Rough figures, taken from calculations and perturbed at random

Task: estimate the approximate HSE06 result for the nearest-neighbour pair of Al occupying one Si site and Se occupying one Si site in diamond cubic Si (Fd-3m).
Answer: position of the +1/0 level above the VBM 0.61 eV